compound	space group	theory	B0 [GPa]
Tl₁₄Mg₉GeO₃₂	C2/m, no. 12	ML-r2SCAN	132
Y12TiSnPt5Se5	P2/m	ML-r2SCAN+rVV10	82
Ti₄Fe₄La₈SiAs₃N₁₂	P4mm, no. 99	ML-r2SCAN	125
Ti₄SiN₃	P6₃/mmc, no. 194	ML-r2SCAN+rVV10	238
GaPt₃Pd₆	P2₁/m, no. 11	ML-r2SCAN	203
In₅YZr₃	Cmcm, no. 63	ML-r2SCAN	85
Zn₁₅Ge₅Se₅S₉O₆	P4/nmm, no. 129	ML-r2SCAN+rVV10	69
Dy6HfSc3Te14	C2/c	ML-r2SCAN	46.4